Properties predicted by machine learning for materials that may not exist (not simulated directly):

[ML-r2SCAN] SrP₂O₆ [P2₁/c, #14]: distance to the next conduction band = 0.86 eV
[ML-r2SCAN] SrCaLaSbO6 [Pc]: distance to the next conduction band = 0.21 eV
[ML-r2SCAN] Sr2Ga6O11 [P-62m]: distance to the next conduction band = 1.60 eV
[ML-r²SCAN+rVV10] RbGaThBr6 [P-31c]: distance to the next conduction band = 0.00 eV